* C14H20La2S2 (P-1): ML-r²SCAN+rVV10 m$_h$* 4.1 m_0
* RhSBr (P-3m1): ML-HSE06 with spin-orbit coupling where it matters, averaged at 300 K, over all directions average effective mass of holes with the HSE06 hybrid functional 1.35 m_0
* triclinic As$_7$Cl$_2$H$_{20}$I$_2$P$_7$ (P-1): ML-r²SCAN+rVV10 m$_h$* 3.6 m_0
* orthorhombic AgCsSe$_3$Th (Cmcm): ML-r²SCAN+rVV10 m$_h$* 1.13 m_0